## Ag₅ScSe₄ (C2/m, monoclinic)
ML-HSE06 results
predicted least direct gap with spin-orbit coupling: 0.57 eV

## CaSc₉Mn₂Se₉I₆ (Pm, monoclinic)
ML-r²SCAN+rVV10 results
density: 4.70 g/cm³

## ZnV₂O₆(101̄)/CaCd₂As₂(0001) interface
ML-r²SCAN+rVV10 results
interface dipole: 1.31 eV

## MgMn₄CoO₉ (I4̄, tetragonal)
ML-r²SCAN+U results
Young's modulus: 156 GPa